README: all listed values are machine-learned estimates of what the stated method would give and should not be cited as calculations or measurements. Some random noise has been added.

The surrogate HSE06 number for the interstitial detachment energy (cost of moving the added interstitial far from the cluster, all species neutral) of the complex formed when an interstitial Ti atom joins the vacancy-centred Zn3V cluster in germanium is about 1.9 eV.
With the surrogate HSE06 functional, the binding energy (neutral pair relative to its separate neutral parts, positive if bound) for SiGe, ordered as zinc blende (the real alloy is random) containing a single Na atom replacing Ge and the F interstitial as nearest neighbours works out to about 2.1 eV.
In the surrogate HSE06 description of an extra Ti atom between lattice sites held at a vacancy decorated with one B on adjacent substitutional sites in germanium, the capture energy (drop in energy on adding one neutral interstitial to the neutral cluster) is about 4.6 eV.
Question: For Si containing the Ni_i defect and Cl at an interstitial site as nearest neighbours, what is the binding energy (cost of moving the two defects far apart, all species neutral) in surrogate HSE06? Answer: about 0.5 eV.
Note that the surrogate HSE06 interstitial trapping energy for the complex formed when an extra S atom between lattice sites joins a cluster of three Ga substituted next to a vacancy in Si (Fd-3m) (remark: all defects neutral) is 5.9 eV.
Property: interstitial binding energy (relative to the existing neutral cluster and a distant neutral interstitial, positive if bound); system: interstitial O bound to the vacancy-centred N4V cluster in silicon; surrogate HSE06 value: -1.10 eV.
Note on Ge (Fd-3m) containing interstitial Al attached to a vacancy decorated with three Se on adjacent substitutional sites (remark: all defects neutral): stepwise interstitial binding energy with surrogate HSE06 is about 2.7 eV.
Going by surrogate HSE06, the association energy (energy released on pairing, with all species neutral) for one Pt atom in place of a host Si atom with the Li_i defect as its nearest neighbour in SiGe, ordered as zinc blende (the real alloy is random) should be 1.6 eV.
Modelling the Cr_i defect trapped by the N2V complex in silicon (remark: all defects neutral) with surrogate HSE06, one finds that the stepwise interstitial binding energy is 1.8 eV.
Note on the defect in germanium made by adding the Na_i defect to the S2V cluster: trap binding energy (last interstitial only, all species neutral, positive if trapped) with surrogate HSE06 is 2.53 eV.
Result for a dopant-vacancy complex of composition SePV in germanium, surrogate HSE06 level, total binding energy (energy released on assembling the neutral cluster from isolated neutral defects): 3.4 eV.
The surrogate HSE06 value of the interstitial binding energy (relative to the existing neutral cluster and a distant neutral interstitial, positive if bound) for the defect in germanium made by adding an extra Zr atom between lattice sites to the In2V cluster is 2.5 eV.
Density functional theory with surrogate HSE06 puts the pair binding energy (energy of the isolated neutral defects minus that of the neutral pair) for the nearest-neighbour configuration of Cr occupying one Si site and the As-on-Si substitution in SiGe, ordered as zinc blende (the real alloy is random) at 1.43 eV.
Entry for the Pd_i defect trapped by a vacant site bordered by four Sb in substitutional positions in Ge (remark: all defects neutral): surrogate HSE06 stepwise interstitial binding energy = 1.58 eV.
